Surrogate-model predictions

The nearest-neighbour configuration of an extra Ni atom between lattice sites and P at a site normally held by W in bulk 2H-WSe2 was studied in estimated HSE06 (remark: shallow levels aren't counted), where its transition level below conduction band (0/-1) equals 0.24 eV. Within surrogate HSE06, Mg on Si's site next to Ti on Si's site in 3C-SiC in F-43m (remark: shallow levels aren't counted) is found to have a ε(-1/-2) measured down from the conduction band edge of 1.18 eV. Si substituting for Be beside B on the Be site in wurtzite BeO was studied in surrogate HSE06 (remark: shallow levels aren't counted), where its distance of the +3/+1 level below the conduction band equals 4.26 eV. Within ML-estimated HSE06, Nb replacing a Si atom next to interstitial H in Si2N2O in Cmc21 (remark: shallow levels aren't counted) is found to have a transition level below conduction band (+2/+1) of 4.23 eV. The Mo_Ga-Te_As pair in In0.5Ga0.5As, with In and Ga in alternate (001) planes (the real alloy is mostly random) was studied in ML-HSE06 (remark: shallow levels aren't counted), where its E_C − ε(+2/+1) equals 0.5 eV. Within ML-estimated HSE06, the Se_N substitutional defect and the Cl-on-N substitution on neighbouring sites in wurtzite GaN (remark: shallow levels aren't counted) is found to have a transition level below conduction band (+3/+1) of 0.58 eV. Within ML-estimated HSE06, Re on Ga's site next to interstitial F in β-Ga2O3 (remark: shallow levels aren't counted) is found to have a transition level below conduction band (+1/0) of 1.31 eV. One B atom in place of a host Al atom immediately neighbouring the O_i defect in wurtzite AlN was studied in surrogate HSE06 (remark: shallow levels aren't counted), where its E_C − ε(0/-2) equals 2.18 eV. Within ML-estimated HSE06, As substituting for Ti as a nearest neighbour of one P atom in place of a host O atom in rutile (TiO2) (remark: shallow levels aren't counted) is found to have a distance of the 0/-2 level below the conduction band of 0.38 eV. The Li-on-Mg substitution next to N substituting for O in MgO in Fm-3m was studied in ML-HSE06 (remark: shallow levels aren't counted), where its +3/+2 thermodynamic level below the CBM equals 5.99 eV. A Mn-on-Hf substitution next to a vanadium interstitial in ferroelectric orthorhombic HfO2 was studied in ML-predicted HSE06 (remark: shallow levels aren't counted), where its transition level below conduction band (+3/+2) equals 4.94 eV. Within ML-predicted HSE06, interstitial Cl next to interstitial Fe in zinc-blende BAs (remark: shallow levels aren't counted) is found to have a charge transition level (0/-1) below the conduction band minimum of 0.35 eV. Hf on Ge's site next to Li on Ge's site in quartz-type GeO2 was studied in surrogate HSE06 (remark: shallow levels aren't counted), where its depth of the -2/-3 level below the CBM equals 1.8 eV. Within surrogate HSE06, Na occupying one Sn site immediately neighbouring a single Cl atom replacing O in tetragonal rutile SnO2 (remark: shallow levels aren't counted) is found to have a depth of the 0/-1 level below the CBM of 1.69 eV. The nearest-neighbour configuration of Li at a site normally held by Si and Re at a site normally held by Zr in zircon-type ZrSiO4 was studied in ML-predicted HSE06 (remark: shallow levels aren't counted), where its energy of the 0/-1 transition below the conduction band bottom equals 3.65 eV. Magnesium substituting for molybdenum next to tungsten in place of one molybdenum atom in 2H-MoS2 was studied in ML-HSE06 (remark: shallow levels aren't counted), where its transition level below conduction band (-2/-3) equals 0.43 eV. Within ML-HSE06, the Zn-on-In substitution next to an empty In lattice site in bixbyite In2O3 in Ia-3 (remark: shallow levels aren't counted) is found to have a 0/-1 level below the conduction band minimum of 1 eV. The K_i defect paired with the As_Si substitutional defect at nearest-neighbour distance in silicon was studied in surrogate HSE06 (remark: shallow levels aren't counted), where its depth of the +2/0 level below the CBM equals 0.22 eV. An interstitial Co atom next to one Al atom in place of a host C atom in diamond was studied in ML-HSE06 (remark: shallow levels aren't counted), where its distance of the +1/0 level below the conduction band equals 4.89 eV. One Ta atom in place of a host In atom as a nearest neighbour of Be at a site normally held by In in crystalline InGaZnO4, with Ga and Zn ordered in rows was studied in ML-predicted HSE06 (remark: shallow levels aren't counted), where its +2/+1 transition level relative to the CBM (downward) equals 2.8 eV.